Task: estimate the ML-r²SCAN + spin-orbit coupling result for Li₂MoW₄O₁₂ (C2/c).
Answer: valence spin splitting coefficient α 0.0000 eV Å

Task: estimate the ML-r²SCAN + spin-orbit coupling result for FrTlBeBr₄ (P2₁/m).
Answer: valence spin splitting coefficient α 0.0000 eV Å

Task: estimate the ML-r²SCAN + spin-orbit coupling result for Se₁₂H₁₄S₄O₄ (P1̄).
Answer: valence spin splitting coefficient α 0.0000 eV Å

Task: estimate the ML-r²SCAN + spin-orbit coupling result for C₄H₉P (P2₁/c).
Answer: valence spin splitting coefficient α 0.0000 eV Å

Q: What does ML-r²SCAN + spin-orbit coupling give for Sr₃Te₂O₉ (R3̄c)?
A: The valence spin splitting coefficient α is 0.0000 eV Å.

Q: What does ML-r²SCAN + spin-orbit coupling give for BaHf(AsO₄)₂ (C2/m)?
A: The valence spin splitting coefficient α is 0.0000 eV Å.

Task: estimate the ML-r²SCAN + spin-orbit coupling result for Be₂S₅ (I4/m).
Answer: valence spin splitting coefficient α 0.0000 eV Å

Q: What does ML-r²SCAN + spin-orbit coupling give for KGd(SO4)2·H2O (P21/c)?
A: The valence spin splitting coefficient α is 0.0000 eV Å.